Values estimated by a neural network for real and hypothetical materials:

LuMo–HfO2 interface, with 2 interfacial O atoms per nm²; ML-r2SCAN (remark: a learned potential made the glass); rigid work of separation: 3.83 J m⁻²
CaCd–Al2O3 interface, with 4.5 interfacial O atoms per nm²; ML-r2SCAN (remark: a learned potential made the glass); rigid work of separation: 2.69 J m⁻²
Fe3Ir–SiO2 interface; ML-r2SCAN (remark: a learned potential made the glass); rigid work of separation: 1.38 J m⁻²
Hf3Cu–ZrO2 interface; ML-r2SCAN (remark: a learned potential made the glass); rigid work of separation: 4.21 J m⁻²
crystalline Zr3ScC4 on amorphous Al2O3 with 2 O/nm² between them; ML-r2SCAN (remark: a learned potential made the glass); rigid work of separation: 3.34 J m⁻²
Ti3Hf–SiO2 interface; ML-r2SCAN (remark: a learned potential made the glass); rigid work of separation: 3.49 J m⁻²
Ba3Ga–ZrO2 interface; ML-r2SCAN (remark: a learned potential made the glass); rigid work of separation: 2.84 J m⁻²
Ta3La–HfSiO4 interface, with 7 interfacial O atoms per nm²; ML-r2SCAN (remark: a learned potential made the glass); rigid work of separation: 1.96 J m⁻²